Calculated results with some random noise added

- polar orthorhombic HfO2, N in place of one O atom next to Ti in place of one Hf atom: approximate HSE06 -1/-2 ionization level above the VBM 4.14 eV
- α-quartz SiO2, nearest-neighbour pair of Mg substituting for Si and a single Hf atom replacing Si: approximate HSE06 (remark: the host may rearrange around Hf_Si–Mg_Si(0)) 0/-1 transition level relative to the CBM (downward) 3.25 eV
- hexagonal GaN, Sc in place of one Ga atom beside P substituting for N: approximate HSE06 (remark: P_N–Sc_Ga(+6) can rearrange into a lower defect; P_N–Sc_Ga(+6) may not be converged) binding energy of the +6 complex -0.1 eV
- beta-Si3N4 in P63/m, complex of a Ge atom occupying a Si site and P in place of one Si atom: approximate HSE06 binding energy when E_F lies at the valence band's top 0.38 eV